# A fitted model's guesses for possibly hypothetical materials

We ran ML-r²SCAN+rVV10 with HSE06 band edges on the TiS₂–single-layer phosphorene interface (remark: this method failed a lab check) and found that its Schottky barrier Φ_n is 1.31 eV.